ML estimates (not simulated directly).

With ML-r2SCAN meta-GGA, we obtain for trigonal Ru₂Fe₂Zn₂Sc₃Zr₃ [P-3m1] an interband ε2 at 1.5 eV of 24.3. Calculations on trigonal Ni₉GaSb₂ [P-3m1] with ML-r2SCAN meta-GGA yield an interband ε2 at 1.5 eV of 38.8. With ML-r2SCAN meta-GGA, we obtain for trigonal RhAlHfBa₃O₉ [P-3m1] an interband ε2 at 1.5 eV of 1.64. With ML-r2SCAN meta-GGA, we obtain for orthorhombic Ir₂Tc [Immm] an interband ε2 at 1.5 eV of 41.8.